Neural-network predictions for materials that may not exist.

Within ML-r2SCAN+rVV10, amorphous Sr₀.₆Ti₀.₄O₁.₄ (remark: a learned potential made the glass) is found to have a Young's modulus of 66 GPa. Within ML-r2SCAN+rVV10, amorphous Zn₀.₄₅Ge₀.₃₁W₀.₁₉Al₀.₀₅O₁.₇₂ (remark: a learned potential made the glass) is found to have a Young's modulus of 66 GPa. Within ML-r2SCAN+rVV10, amorphous As₀.₅₆Sb₀.₂₃Te₀.₂₁ (remark: a learned potential made the glass) is found to have a Young's modulus of 27.6 GPa. amorphous Ba₀.₅Si₀.₅O₁.₅ was studied in ML-r2SCAN+rVV10 (remark: a learned potential made the glass), where its Young's modulus equals 51.0 GPa. amorphous B76C9H6N9 at 2.152 g/cm³ was studied in ML-r2SCAN+rVV10 (remark: a learned potential made the glass), where its Young's modulus equals 265 GPa. Within ML-DFT-r2SCAN, amorphous Y₀.₇₃Co₀.₁₈Mg₀.₀₉ (remark: a learned potential made the glass; the modulus is about 15% above a fully relaxed glass's) is found to have a Young's modulus of 39.6 GPa. Within ML-r2SCAN+rVV10, amorphous niobium hafnium tantalum lanthanum oxynitride (Hf/(Nb+Hf+Ta+La) = 0.3, Ta/(Nb+Hf+Ta+La) = 0.13, La/(Nb+Hf+Ta+La) = 0.13, N/(N+O) = 0.23) (remark: a learned potential made the glass) is found to have a Young's modulus of 119 GPa. Within ML-r2SCAN+rVV10, amorphous As29Ge5Si25Te41 (remark: a learned potential made the glass) is found to have a Young's modulus of 23.8 GPa. Within ML-r2SCAN+rVV10, amorphous Zr₀.₅Nb₀.₃₄Hf₀.₁₆O₂.₁₇ (remark: a learned potential made the glass) is found to have a Young's modulus of 118 GPa. Within ML-r2SCAN+rVV10, amorphous hafnium yttrium aluminum scandium oxynitride (Y/(Hf+Y+Al+Sc) = 0.19, Al/(Hf+Y+Al+Sc) = 0.16, Sc/(Hf+Y+Al+Sc) = 0.11, N/(N+O) = 0.09) (remark: a learned potential made the glass) is found to have a Young's modulus of 142 GPa. amorphous La₀.₅Ta₀.₃₂Sr₀.₁₈O₁.₇₃ was studied in ML-r2SCAN+rVV10 (remark: a learned potential made the glass), where its Young's modulus equals 77 GPa. amorphous Ge₀.₇₇Ti₀.₁Zr₀.₀₉Ta₀.₀₄O₂.₀₂ was studied in ML-r2SCAN+rVV10 (remark: a learned potential made the glass), where its Young's modulus equals 51.9 GPa. Within ML-r2SCAN+rVV10, amorphous aluminum zirconium strontium oxynitride (Zr/(Al+Zr+Sr) = 0.16, Sr/(Al+Zr+Sr) = 0.11, N/(N+O) = 0.06) (remark: a learned potential made the glass) is found to have a Young's modulus of 130 GPa. amorphous Te16As14S28Se42 was studied in ML-r2SCAN+rVV10 (remark: a learned potential made the glass), where its Young's modulus equals 13.9 GPa. amorphous Si₀.₈₅Sc₀.₁₅O₁.₉₃ was studied in ML-r2SCAN+rVV10 (remark: a learned potential made the glass), where its Young's modulus equals 66 GPa. Within ML-r2SCAN+rVV10, amorphous Zr55Al30Mg15 oxide (remark: a learned potential made the glass) is found to have a Young's modulus of 141 GPa.